A fitted model's guesses for known or invented materials (not simulated directly).

ML-r²SCAN gives AuIr2Re2Al5Ti7 [No. 123] a ħω_p of 2.57 eV.